Estimates, from a fitted model

Columns: ML-estimated melting point [K]; ML-estimated highest zone-centre phonon frequency [cm⁻¹]
HoS₀.₉₇₀₂Mo₀.₀₁₉₈O₀.₀₀₆ 2500 290
Y₃CrS₆ 1734 375
TlTbGd3Cu6 1137 198
GaIr₂ 1684 246
TlLa(GeSe₃)₂ 1075 300
KAs₂ 908 289
Ta₂Fe 2104 282
ZrRu₃ 2234 220